Estimates, from a fitted model

# ML-estimated fundamental gap [electronvolts]; ML-estimated heat conductivity [W/m·K]; ML-estimated static dielectric constant; ML-estimated shear modulus [GPa]; ML-estimated bulk modulus B [GPa]
Bi3Ag4S10 0.95 0.467 32.8 15.7 47.6
RbNaBr2 (Cmcm) 6.66 1.29 5.6 8.1 15.9
LiGa0.7Lu0.3Te2 1.31 1.25 12.5 13.6 29.1
Cd6Ge6H12O24 (R-3) 4.35 3.36 7.3 23.5 62
Al2Si2O7 8.30 9.7 6.3 88 163
CsBaH3 4.13 2.03 12.7 10.8 14.9
Ga2CoS4 (Fd-3m) 1.77 3.35 10.5 29.1 57
TlLa3SnSe7 1.74 0.55 19.5 23.5 47.1
Cs5Ru2PtCl15 1.37 0.60 5.8 6.6 13.0
RbSnPO5 4.75 2.70 9.5 46.7 81
SnSe0.71S0.29 0.92 1.14 31.5 20.0 34.5
Cd0.08Ca0.92Se 3.71 3.96 10.8 32.9 51
V0.6P0.4O2 1.39 4.85 9.3 58 90
C19.75Ge0.25H14N2 1.81 4.01 3.91 5.1 10.6
LiFeI0.2Br3.8 2.00 1.25 7.7 7.7 15.7
In0.45Ga1.55O3 4.21 9.8 10.8 71 168
GaAs0.98P0.02 1.43 21.8 13.0 46.7 74
K3Nb2AsS11 2.06 1.07 9.4 11.3 19.7
AgSe 0.82 2.35 15.9 11.2 40.8
La4GaBiS9 (Aea2) 2.09 0.78 23.4 27.3 60
Ba2TbPO6 5.58 2.59 18.4 71 135
LuAsS4 2.39 2.32 10.0 18.8 42.2
AlP2O5 5.93 6.7 5.5 24.8 31.7
ZnHg3Fe6S6O6Br2 1.39 1.96 11.8 19.3 48.5